{"compound": "In₃SbS₄", "space_group": "P2₁/m", "method": "ML-HSE06", "estimated band gap [eV]": 1.52}
{"compound": "Mg₁₄ZnSn", "space_group": "Amm2", "method": "ML-HSE06", "estimated band gap [eV]": 0.00}
{"compound": "Gd₂O₂(SeO₄)", "space_group": "C2/c", "method": "ML-HSE06", "estimated band gap [eV]": 5.13}
{"compound": "Rb₇Cd₆Ag₂PSe₉S₄", "space_group": "P1", "method": "ML-HSE06", "estimated band gap [eV]": 2.21}
{"compound": "Li4B9S9", "space_group": "P-1", "method": "ML-G0W0 with spin-orbit coupling", "estimated band gap [eV]": 4.61}
{"compound": "TiTh₃Zr₂N₆", "space_group": "Cmcm", "method": "ML-HSE06", "estimated band gap [eV]": 0.00}
{"compound": "Ca₃GaAsO₇", "space_group": "I4mm", "method": "ML-HSE06", "estimated band gap [eV]": 2.57}
{"compound": "LaHfSe", "space_group": "C2/m", "method": "ML-HSE06", "estimated band gap [eV]": 0.00}
{"compound": "CsFeIO₆", "space_group": "P312", "method": "ML-HSE06", "estimated band gap [eV]": 1.51}
{"compound": "CdIn4As4S", "space_group": "Pnma", "method": "ML-GW (G0W0 from r2SCAN)", "estimated band gap [eV]": 0.50}
{"compound": "Mg₄BAsSe₄", "space_group": "P6₃mc", "method": "ML-HSE06", "estimated band gap [eV]": 1.76}
{"compound": "Mg₂Mn₃O₈", "space_group": "R3m", "method": "ML-HSE06", "estimated band gap [eV]": 3.20}